Task: estimate the ML-r2SCAN result for the AgIn₃BeSi₂SeS₆ (010) surface (space group Cc, #9).
Answer: γ_surf 0.25 J/m^2

Task: estimate the ML-r2SCAN result for Hf₁₄GeIn (space group P4/mmm, #123).
Answer: ΔHf -0.08 eV atom⁻¹

Task: estimate the ML-r2SCAN+rVV10 result for melt-quenched amorphous silicon-arsenic-antimony-selenium (27 at.% Si, 43 at.% As, 17 at.% Sb and 13 at.% Se) (remark: a learned potential made the glass).
Answer: ΔE_form 0.02 eV atom⁻¹

Q: What does ML-r2SCAN+rVV10 give for CsK₂Sc(PO₄)₂ (space group P3̄m1, #164)?
A: The G is 41.7 GPa.